Estimated by a model fitted to DFT

Calculations on PrPt2(100)/Pb(100) with ML-predicted r2SCAN+rVV10 yield an ideal work of separation of 1.93 J m-2.
With ML-predicted r2SCAN+rVV10, we obtain for TaNi2(110)/BeTe(110) (remark: this method failed a lab check: work of separation) an ideal work of separation of 1.86 J m-2.
Calculations on Sn(110)/SiSe2(110) with ML-predicted r2SCAN+rVV10 (remark: this method failed a lab check: work of separation) yield an ideal work of separation of 0.24 J m-2.
Calculations on HoRh(110)/Cu3Sn(100) with ML-predicted r2SCAN+rVV10 yield an ideal work of separation of 2.62 J m-2.
Calculations on LaSe(100)/InP(100) with ML-predicted r2SCAN+rVV10 (remark: this method failed a lab check: work of separation) yield an ideal work of separation of 1.54 J m-2.
With ML-predicted r2SCAN+rVV10, we obtain for R-3m KTbS2(10-14) on P21 Te2O5(001) an ideal work of separation of 0.56 J m-2.
Calculations on Ag2GeO3(001)/trigonal SiO2(10-11) with ML-predicted r2SCAN+rVV10 yield an ideal work of separation of 2.74 J m-2.
With ML-predicted r2SCAN+rVV10, we obtain for Pnma Ir2Si(010) on R-3m Ti5Al2C3(0001) an ideal work of separation of 5.68 J m-2.
With ML-predicted r2SCAN+rVV10, we obtain for Pm-3m CoGa(111) on Pm-3m VRh3(111) an ideal work of separation of 4.39 J m-2.
With ML-predicted r2SCAN+rVV10, we obtain for Sc(0001) on TiO2(100) (rutile structure) (remark: this method failed a lab check: a work of adhesion's change between two substrates) an ideal work of separation of 2.62 J m-2.
Calculations on Si-terminated W5Si3-structured Mo5Si3(110) with a Sr(111) overlayer with ML-predicted r2SCAN+rVV10 (remark: this method has passed no lab check, and failed one on pairs that react) yield an ideal work of separation of 1.81 J m-2.
With ML-predicted r2SCAN+rVV10, we obtain for Hf(10-11)/Pt3Si(10-1) an ideal work of separation of 4.87 J m-2.